- a-AlBON (28.3 at.% Al, 13.9 at.% B, 46.8 at.% O and 11 at.% N): ML-r²SCAN with HSE06's shift (remark: a learned potential made the glass; this method failed a lab check) estimated optical gap E_opt from Tauc extrapolation 5.53 eV
- triclinic Al2PtMgS6 [P-1]: ML-r²SCAN estimated band-gap energy 1.33 eV
- fcc Co(111)/InGaZnO4(11-20) contact: ML-r²SCAN+rVV10 with HSE06 band edges (remark: this method failed a lab check) Schottky barrier height for electrons 0.19 eV
- cubic CmP [Fm-3m], (110) face: ML-RPBE energy of hydrogen adsorption with the revised Perdew–Burke–Ernzerhof (RPBE) functional 0.01 eV
- In0.3125Al0.6875As0.9375P0.0625/In0.125Ga0.875As on GaAs(001): ML-HSE06 + spin-orbit coupling (remark: this method failed a lab check) conduction band offset (In0.125Ga0.875As relative to In0.3125Al0.6875As0.9375P0.0625) -0.35 eV
- Be2C(111) on a PbSe(111) substrate: ML-r²SCAN+rVV10 with HSE06 band edges valence band offset (Be2C relative to PbSe) 0.20 eV
- amorphous Pb96H4 oxide: ML-r²SCAN (remark: a learned potential made the glass) dielectric constant κ (static) 19.1
- LiF(100) on an InSb(110) substrate: ML-r²SCAN+rVV10 with HSE06 band edges valence band offset (LiF relative to InSb) -5.11 eV